Machine-learning estimates, not calculations

With ML-HSE06, we obtain for O at a C site beside Ge substituting for C in 4H-SiC (P63mc) an association energy for Ge_C(0) + O_C(+2) → Ge_C–O_C(+2) of 0.28 eV. Calculations on substitutional W on the Hf sublattice next to a C_i interstitial in monoclinic HfO2 (P21/c) with ML-estimated HSE06 (remark: shallow levels aren't counted) yield a transition level above valence band (-3/-4) of 5.29 eV.